Estimates, from a fitted model

For each compound: ML-estimated Debye temperature θ_D [K]; ML-estimated thermal conductivity [W/(m K)]; ML-estimated rigidity modulus [GPa]
MgCo0.75Ni2.25C0.907: 330 10 60
CuDySO: 320 2.2 48.3
Ge1 In4 La2 S7: 240 0.8 23.6
hexagonal Fe2.92Ge0.765Si0.255Te2 (No. 194): 210 4.5 23.0
YRh2As2: 320 16 55
Li12 Nd9 S26: 310 1.5 30.2
Pb2 Pt1: 150 24 22.1
Ag0.77Sb0.23: 180 32 20.2